Machine-learning estimates for known or invented materials (not calculations).

amorphous Si44As8Se48 was studied in ML-r²SCAN+rVV10 (remark: a learned potential made the glass), where its material density equals 3.3 g cm⁻³. Ta2Tm (I4/m) was studied in ML-r²SCAN, where its ΔHf equals 0.1 eV per atom. Within ML-r²SCAN, CaLa2TiN4 (Cmcm) is found to have a hole eff. mass of 1.5 mₑ. Within ML-r²SCAN with HSE06 band edges, the NiP/6H-SiC (000-1) interface (remark: this method failed a lab check) is found to have a Schottky barrier height for electrons of 1.0 eV. a cubic Ca (100)/orthorhombic BaZnF4 (010) stack was studied in ML-r²SCAN+rVV10 (remark: this method failed a lab check), where its work of separation equals 1.0 J/m². YPTeSe3 (P-1) was studied in ML-r²SCAN, where its r2SCAN electronic dielectric constant equals 6.9. Ti16Ir7Ru (I4/mmm) was studied in ML-r²SCAN+rVV10, where its ΔHf equals -0.7 eV per atom. the V (110)/1L-PtS2 contact was studied in ML-r²SCAN+rVV10 with HSE06 band edges (remark: this method failed a lab check), where its Schottky barrier height for electrons equals 1.9 eV. the Sb (0001)/1L-h-BN contact was studied in ML-r²SCAN+rVV10 with HSE06 band edges (remark: this method failed a lab check), where its Schottky barrier height for electrons equals 3.1 eV. CaCeInCl6 (P-31c) was studied in ML-HSE, where its estimated energy band gap equals 4.4 eV. Within ML-HSE, a N_S center in Cu3NbSe2S2 (Cmm2) (remark: further charges may be stable) is found to have an acceptor ionization energy (-/0) of 0.6 eV. Al4Si3O12 (C2/c) was studied in ML-HSE, where its ΔHf equals -3.0 eV per atom. Within ML-r²SCAN with HSE06 band edges, Li on Zn's site in BaZn2(AsO4)2 (P21/c) (remark: further charges may be stable) is found to have an acceptor ionization energy (-/0) of 1.8 eV. Within ML-HSE, a v_O center in strontium lutetium oxide (Sr2Lu2O5) (Cmc2_1) (remark: further charges may be stable) is found to have an acceptor ionization energy (-/0) of 4.8 eV. Within ML-r²SCAN+rVV10, the (110) surface of beryllium zinc phosphide (BeZn2P6) (Pna2_1) is found to have a VBM depth below vacuum of 5.1 eV. Within ML-r²SCAN+rVV10, a cubic RuAl (111)/orthorhombic BiTaO4 (010) stack (remark: this method failed a lab check) is found to have a work of separation of 1.6 J/m². RhPoCl (C2/m) was studied in ML-r²SCAN+rVV10, where its direction-averaged phonon thermal conductivity of the isotopically pure crystal at 300 K from the Boltzmann transport equation with r2SCAN equals 7 W/mK. A Se_F center in SrSb2F12 (P-1) was studied in ML-HSE (remark: further charges may be stable), where its acceptor ionization energy (-/0) equals 5.7 eV. Within ML-r²SCAN, the (10-10) surface of gold vanadium germanide (Au2V3Ge) (P6_3/mmc) is found to have an E_ads(F) from r2SCAN of -1.7 eV. Within ML-r²SCAN+rVV10, quasi-harmonic to first order, calcium neodymium iron oxide (Ca2NdFeO6) (Pc) is found to have a r2SCAN-calculated average linear thermal expansivity at T = 300 K of 9 ppm/°C. a SrxPb1−xHfO3 (x = 0.5)/KxNa1−xNbO3 (x = 0.5) heterostructure grown on LaGaO3(001) was studied in an ML model of a dielectric-dependent hybrid + spin-orbit coupling (remark: this method failed a lab check), where its conduction band offset of K0.5Na0.5NbO3 with respect to Sr0.5Pb0.5HfO3 equals -1.8 eV. W4MnSi2 (F-43m) was studied in ML-r²SCAN, where its ΔHf equals 0.0 eV per atom. Within ML-r²SCAN, Ta69Hf25Zr6 glass (remark: a learned potential made the glass; the modulus is about 15% above a fully relaxed glass's) is found to have a modulus of elasticity in tension of 111 GPa. Within ML-HSE06 with spin-orbit coupling where it matters, averaged at 300 K, ZrSeO3 (R-3) is found to have a direction-averaged hole mass from HSE06 of 1.3 mₑ. Cu2GeTe3 (Cc) was studied in ML-r²SCAN+rVV10, where its modulus of elasticity in shear equals 26 GPa. Within ML-r²SCAN+rVV10 with HSE06 band edges, I4/mmm ZrAl3(001) on Pm-3m ScF3(110) (remark: this method failed a lab check) is found to have a Schottky barrier height for electrons of 1.8 eV. titanium vanadium tungsten oxide (TiV2WO10) (P2_1) was studied in ML-r²SCAN+U+rVV10, where its modulus of elasticity in shear equals 38 GPa. the zircon-type YPO4 (100)/Bi (0001) interface was studied in ML-r²SCAN+rVV10 with HSE06 band edges, where its Schottky barrier height for electrons equals 3.5 eV. the HfSn/AlGaN2 (10-10) interface was studied in ML-r²SCAN with HSE06 band edges (remark: this method failed a lab check), where its Schottky barrier height for electrons equals 1.3 eV. Within ML-r²SCAN, amorphous 41.7ZrO2·35.6HfO2·12.9Al2O3·9.8Y2O3 (remark: a learned potential made the glass) is found to have a static relative permittivity of 19. Within ML-r²SCAN, KIrF5 (C2/c) is found to have a static relative permittivity of 4.8. calcium tantalum carbide (CaTa11C24) (R-3m) was studied in ML-r²SCAN, where its modulus of elasticity in shear equals 165 GPa.